Machine-learning estimates, not calculations

RuAl (110)/PtSn₂ (110) interface by ML-r²SCAN+rVV10 -> W_sep 2.59 J m-2
Cu(001) on TiSi2(010) (C54 structure) by ML-r²SCAN+rVV10 (remark: this method has passed no lab check, and failed one on pairs that react) -> W_sep 3.31 J m-2
Pm-3n Cr3Si(110) on P-6m2 MoP(10-10) by ML-r²SCAN+rVV10 -> W_sep 4.34 J m-2
Hf (0001) deposited on S-ended 211 MAX-structured Ti₂SC (0001) by ML-r²SCAN+rVV10 (remark: this method has passed no lab check, and failed one on pairs that react) -> W_sep 3.46 J m-2
PtTe (0001)/Ag (100) interface by ML-r²SCAN+rVV10 -> W_sep 1.21 J m-2
Pd(001) on ZrO2(100) (polar orthorhombic hafnia structure) by ML-r²SCAN+rVV10 (remark: this method failed a lab check: a work of adhesion's change between two substrates) -> W_sep 1.35 J m-2
FePt (101)/ErAs (100) interface by ML-r²SCAN+rVV10 -> W_sep 2.19 J m-2
ZrB₁₂ (110)/LaRh₂ (110) interface by ML-r²SCAN+rVV10 -> W_sep 4.18 J m-2
ZnO (0001)A/CdF₂ (111) interface by ML-r²SCAN+rVV10 -> W_sep 1.57 J m-2
AgMg(110) on V2O5(001) (shcherbinaite structure) by ML-r²SCAN+rVV10 (remark: this method failed a lab check: a work of adhesion's change between two substrates) -> W_sep 2.02 J m-2
R32 Ni3Se2(10-11) on Pm-3m ScAl3(100) by ML-r²SCAN+rVV10 -> W_sep 2.27 J m-2
I4/m Ti5Te4(100) on Fm-3m SrO(100) by ML-r²SCAN+rVV10 (remark: this method failed a lab check: work of separation) -> W_sep 0.27 J m-2
Co₂B (101)/AgScO₂ (011̄2) interface by ML-r²SCAN+rVV10 (remark: this method failed a lab check: work of separation) -> W_sep 1.6 J m-2
VTc (100)/Sr₂Nb₅O₉ (001) interface by ML-r²SCAN+rVV10 -> W_sep 4.21 J m-2
Zr₂InN (0001)/Li (111) interface by ML-r²SCAN+rVV10 -> W_sep 1.86 J m-2
Fm-3m Rh(110) on Pnma LaFeO3(100) by ML-r²SCAN+rVV10 (remark: this method failed a lab check: work of separation) -> W_sep 1.87 J m-2